| Compound | Symmetry | System | Theory | Remark | Result |
|---|---|---|---|---|---|
| YMg$_{4}$ScNb$_{2}$N$_{8}$ | P$\bar{1}$, No. 2 | - | ML-r²SCAN | - | lattice contribution to the thermal conductivity at 300 K (directional average, single isotope per element, r2SCAN + BTE) 7 W/(m·K) |
| Am$_{5}$O$_{4}$(SeO$_{3}$)$_{2}$Cl$_{3}$ | C2/m, No. 12 | - | ML-HSE | - | predicted bandgap energy 2.5 eV |
| P63/mmc SrCuAs(0001) on P63/mmc Ta4AlC3(0001) | - | - | ML-r2SCAN+rVV10 | this method failed a lab check | work of interfacial separation 1.3 J/m^2 |
| Ti-terminated Ti$_{2}$SnC(0001)–Ce(001) interface | - | - | ML-r2SCAN+rVV10 | this method failed a lab check | work of separation (WoS) 3.1 J/m^2 |
| Hf$_{2}$(BO$_{4}$)(AsO$_{4}$) | I$\bar{4}$m2, No. 119 | temperature: 300 | ML-r²SCAN | - | lattice contribution to the thermal conductivity at 300 K (directional average, single isotope per element, r2SCAN + BTE) 14 W/(m·K) |
| Mg3As2S8 | P-3m1 | - | ML-r2SCAN+rVV10 | without LO-TO splitting | highest phonon wavenumber at q = 0 (without LO–TO splitting) 473 cm^-1 |
| Al | Fm-3m | dilute Si solute | ML-r²SCAN | - | solution energy relative to the elemental solute 0.7 eV |
| melt-quenched amorphous Ta$_{2}$O$_{5}$–TiO$_{2}$ (69.5 mol% Ta$_{2}$O$_{5}$, 30.5 mol% TiO$_{2}$) | - | - | ML-r2SCAN+rVV10 | a learned potential made the glass | ρ 7.0 g/cc |
| Hf$_{4}$CN$_{3}$ | I4/mmm, No. 139 | - | ML-r²SCAN | - | resistivity ρ at 300 K 13 μΩ cm |
| FeTlF$_{6}$ | P1, No. 1 | - | ML-PBEsol+U | - | static dielectric constant 10 |
| YHf4POsO7 | F-43m | (100) surface | ML-r²SCAN | - | surface energy 1.3 J/m^2 |
| Pt3Sn(111) on SrF2(111) (fluorite structure) | - | - | ML-r2SCAN+rVV10 with HSE06 band edges | - | Schottky barrier height for electrons 4.1 eV |
| AlP$_{1-x}$Sb$_{x}$ (x = 0.8125)/In$_{0.8125}$Ga$_{0.1875}$As$_{0.875}$Sb$_{0.125}$ heterostructure, (001) orientation, at the in-plane lattice constant of GaSb | - | - | ML-HSE06+SOC | this method failed a lab check | conduction-band edge of In$_{0.8125}$Ga$_{0.1875}$As$_{0.875}$Sb$_{0.125}$ above that of AlP$_{0.1875}$Sb$_{0.8125}$ -1.1 eV |
| melt-quenched amorphous Bi$_{13}$Si$_{78}$B$_{9}$ (at.%) | - | - | ML-r²SCAN | a learned potential made the glass | ρ 4.4 g/cc |
| Ti$_{2}$Co$_{2}$Ni | Cmcm, No. 63 | (010) facet | an ML model of the study of adsorption in HSE06+D4 (starting from r2SCAN+rVV10's structures) | - | S adsorption energy (HSE06+D4) -3.1 eV |
| La$_{2}$CuRuO$_{6}$ | C2/m, No. 12 | neutral vacant Cu site, Cu-rich | ML-r²SCAN | - | E$_{f}$ 0.9 eV |